According to ML-HSE06 with spin–orbit coupling, the junction between GaAs<sub>0.3125</sub>Sb<sub>0.6875</sub> and In<sub>0.625</sub>Al<sub>0.375</sub>As grown on GaAs(001) (remark: this method failed a lab check) has a hole barrier from GaAs<sub>0.3125</sub>Sb<sub>0.6875</sub> into In<sub>0.625</sub>Al<sub>0.375</sub>As of 0.84 eV. According to ML-HSE06 with spin–orbit coupling, In0.625Ga0.375As/InAs0.3125P0.6875 on Zn0.75Cd0.25Te(001) (remark: this method failed a lab check) has a hole barrier from In<sub>0.625</sub>Ga<sub>0.375</sub>As into InAs<sub>0.3125</sub>P<sub>0.6875</sub> of 0.27 eV.